Predictions of a model fitted to DFT for possibly hypothetical materials (not calculations).

1. (20-3) Zn4Cu3 surface (C2/m): ML-r2SCAN meta-GGA specific surface energy 1.2 J/m²
2. (10-10) Nb3Se4 surface (P6_3/m): ML-r²SCAN+rVV10 specific surface energy 0.8 J/m²
3. a-B0.58Si0.42O1.47N0.16: ML-r²SCAN+rVV10 (remark: a learned potential made the glass) formation energy -2.5 eV/atom
4. Pt(111)/monolayer GeS: ML-r²SCAN+rVV10 with HSE06 band edges (remark: this method failed a lab check) φ_Bn 1.2 eV
5. Y4Ge5Si2 (P2/m): ML-r2SCAN meta-GGA modulus of rigidity (G) 47 GPa
6. InSb3O6 (P2_1/c): ML-r²SCAN+rVV10 effective mass of electrons 1.0 mₑ
7. TaRu/6H-SiC(000-1) interface: ML-r²SCAN with HSE06 band edges (remark: this method failed a lab check) φ_Bn 1.0 eV
8. monoclinic Pd5B2(100)/triclinic HfZrO4(001) [baddeleyite (001)]: ML-r²SCAN+rVV10 (remark: this method failed a lab check) work of separation 1.5 J/m²
9. Sr2MoO5 (C2/c): ML-HSE06 hybrid DFT high-frequency relative permittivity 3.8
10. Cu8InAl12Ca (P-6m2): ML-r2SCAN meta-GGA ρ(300 K) 10 μΩ cm
11. a-Ga2O3-In2O3 (molar ratio 96:4): ML-r²SCAN+rVV10 (remark: a learned potential made the glass) mass per unit volume 5.3 g cm⁻³
12. Zr6IrPd (I4/mmm): ML-r2SCAN meta-GGA formation energy per atom -0.4 eV/atom
13. Ga6In2Sr (P6/mmm): ML-r2SCAN meta-GGA estimated band gap 0.0 eV
14. KAsPO4 (Pnma): ML-r²SCAN+U K_0 26 GPa
15. C10H11CoNO8 (P2_1): ML-r²SCAN+rVV10 valence-band hole effective mass 17 mₑ
16. Mg2B2O5 (P-1), C on O's site: ML-HSE06 hybrid DFT (remark: further charges may be stable) (-/0) CTL above the VBM 3.0 eV
17. (10-1) ZnAg2BaF6 surface (P2_1/c), from the bulk band edges: ML-r²SCAN+U ionization energy 6.1 eV
18. Fm-3m Pt(111) on C2/m Sb2AsS2(20-1): ML-r²SCAN+rVV10 (remark: this method failed a lab check) work of separation 1.6 J/m²
19. Lu4SiGeO10 (P-1): ML-HSE06 hybrid DFT high-frequency relative permittivity 3.4
20. Hf5Si3/Si(111) interface, with segregated La: ML-r²SCAN with HSE06 band edges (remark: this method failed a lab check) φ_Bn 0.4 eV
21. La2Ba2O5 (P2_1/c): ML-HSE06 hybrid DFT estimated band gap 4.4 eV
22. Ba3As14 (P21/c): ML-r2SCAN meta-GGA low-frequency dielectric constant 15
23. Al2Se3 (P2/m), As on Se's site, in the growth that favours it most: ML-r²SCAN+rVV10 with HSE06 band edges (remark: further charges may be stable) energy of defect formation with the Fermi level at the gap centre 0.7 eV
24. In0.4375Ga0.5625As/Si0.875Sn0.125 on GaAs0.5625P0.4375(110): ML-HSE06+SOC (remark: this method failed a lab check) CBM of the second layer relative to the first layer -0.1 eV
25. SnBe2SiP4 (I-4): ML-r2SCAN meta-GGA high-frequency relative permittivity 9
26. Y2Rb2Si2SeS7 (P2_1/c): ML-r²SCAN+rVV10 (remark: without LO-TO splitting) maximum zone-center phonon frequency (no LO-TO splitting) 584 cm⁻¹
27. Mn4AtBrCl6 (P2_1/c): ML-r²SCAN+U+rVV10 valence-band hole effective mass 2.2 mₑ
28. SnCdNa12P6 (Fd-3m): ML-r²SCAN+rVV10 effective mass of electrons 0.20 mₑ
29. LaSb3O9 (Cmcm): ML-r²SCAN+U modulus of rigidity (G) 73 GPa
30. La4Ge2Sb (I-42d): ML-r2SCAN meta-GGA formation energy per atom -1.1 eV/atom
31. Ba2Ge2P5Rh4 (C2/m): ML-r2SCAN meta-GGA formation energy per atom -0.8 eV/atom
32. trigonal SrMg2Sb2(0001)/tetragonal CuInSe2(110): ML-r²SCAN+rVV10 (remark: this method failed a lab check) work of separation 0.7 J/m²